Machine-learning estimates, not calculations

1. diamond-cubic silicon in Fd-3m, #227, migration of the Zr interstitial, neutral: ML-r2SCAN meta-GGA migration barrier 2.2 eV
2. orthorhombic disilicon dinitride oxide in Cmc2_1, #36, complex of Cu on the Si site and F on the O site: ML-predicted HSE06 hybrid DFT (remark: shallow levels aren't counted) (2-/-) CTL above the VBM 2.83 eV
3. wurtzite aluminum nitride in P6_3mc, #186, migration of the Ge interstitial, +2 charge state: ML-estimated HSE06 hybrid DFT migration barrier 1.17 eV
4. 4H-silicon carbide in P6_3mc, #186, complex of Ru on the Si site and vanadium on the Si site: estimated HSE06 hybrid DFT (remark: shallow levels aren't counted) (0/+) CTL above the VBM 1.54 eV